Machine-learning estimates, not calculations

With ML-predicted r2SCAN+rVV10, we obtain for orthorhombic ZnGeN2(100) covered by hexagonal Pd2Ge(10-10) (remark: this method failed a lab check: work of separation) a work of separation of 2.2 J/m².
Calculations on cubic K2Pt(110) covered by rhombohedral CaCN2(01-12) with ML-predicted r2SCAN+rVV10 yield a work of separation of 0.6 J/m².
Calculations on β-Mn-type Mo3Al2C(100) covered by tetragonal Ti5Si4(101) with ML-predicted r2SCAN+rVV10 yield a work of separation of 4.8 J/m².
Calculations on P4/mmm FePt(100) on Fm-3m Cs2TeCl6(100) with ML-predicted r2SCAN+rVV10 (remark: this method failed a lab check: work of separation) yield a work of separation of 0.5 J/m².
With ML-predicted r2SCAN+rVV10, we obtain for trigonal BaMg2Bi2(0001) covered by trigonal AlPO4(0001) a work of separation of 1.8 J/m².
With ML-predicted r2SCAN+rVV10, we obtain for Fm-3m Au(111) on F-43m LuNiSb(100) (remark: this method failed a lab check: work of separation) a work of separation of 2.4 J/m².
With ML-predicted r2SCAN+rVV10, we obtain for bcc Li(100) covered by hexagonal YCu5(0001) a work of separation of 2.1 J/m².
Calculations on P63/mmc Nb2AlC(0001) on R-3m GaGeTe(0001) with ML-predicted r2SCAN+rVV10 (remark: this method failed a lab check: work of separation) yield a work of separation of 1.6 J/m².
Calculations on La(111)/Si-ended La2SiO5(010) with ML-predicted r2SCAN+rVV10 (remark: this method failed a lab check: a work of adhesion's change between two substrates) yield a work of separation of 1.1 J/m².
Calculations on Pbcn Mo2C(101) on Fm-3m VN(100) with ML-predicted r2SCAN+rVV10 yield a work of separation of 3.3 J/m².
Calculations on R-3m KErS2(0001) on Fm-3m ZrO2(111) with ML-predicted r2SCAN+rVV10 yield a work of separation of 0.2 J/m².
With ML-predicted r2SCAN+rVV10, we obtain for hexagonal Nb3Se4(11-20) covered by bcc Na(110) a work of separation of 0.9 J/m².
Calculations on P63/mmc Nb2GaC(0001) on Fm-3m Au(111) with ML-predicted r2SCAN+rVV10 yield a work of separation of 4.1 J/m².
Calculations on cubic Ir3Ge7(100) covered by cubic SrTl(100) with ML-predicted r2SCAN+rVV10 yield a work of separation of 2.2 J/m².
Calculations on trigonal SnSe2(0001) covered by rhombohedral Ba2PCl(10-14) with ML-predicted r2SCAN+rVV10 yield a work of separation of 0.6 J/m².
With ML-predicted r2SCAN+rVV10, we obtain for La(111)/Nb2O5(100) (remark: this method failed a lab check: a work of adhesion's change between two substrates) a work of separation of 2.2 J/m².